ML estimates for possibly hypothetical materials (not first-principles results):

## GeP2Se6 in R3
ML-r2SCAN+rVV10 and r2SCAN results
maximum clamped-film piezoelectric constant e_31,f: 0.221 C/m2

## In3AgAs2Se2 in P-4m2
ML-DFT-r2SCAN results
maximum clamped-film piezoelectric constant e_31,f: 0.123 C/m2

## Ca4KSb3S12 in R3
ML-DFT-r2SCAN results
maximum clamped-film piezoelectric constant e_31,f: 0.53 C/m2

## W2SrGeO9 in P2_1
ML-DFT-r2SCAN results
maximum clamped-film piezoelectric constant e_31,f: 0.84 C/m2

## SiBNbN4 in R3
ML-DFT-r2SCAN results
maximum clamped-film piezoelectric constant e_31,f: 0.54 C/m2

## ScTiTaO6 in P42nm
ML-DFT-r2SCAN results
maximum clamped-film piezoelectric constant e_31,f: 0.40 C/m2

## AlVSeO6 in P42nm
ML-r2SCAN+U and HSE06 results
maximum clamped-film piezoelectric constant e_31,f: 0.72 C/m2

## Mn2CaGe4 in C222_1
ML-r2SCAN+U and HSE06 results
maximum clamped-film piezoelectric constant e_31,f: 0.50 C/m2